# Output of a DFT surrogate for known or invented materials (not simulated directly)

When nitrogen vacancy (V_N) diffusion in Ti4B4CN [R-3m] (path: the easiest) is calculated with ML-r2SCAN on a learned potential's paths, the migration barrier Em is 4.63 eV. We ran ML-r2SCAN on a learned potential's paths on Ga migration by the vacancy mechanism in Y2Sc10Ga13Ni3Ge4 [Cmmm] (path: the easiest) and found that its migration barrier Em is 0.83 eV.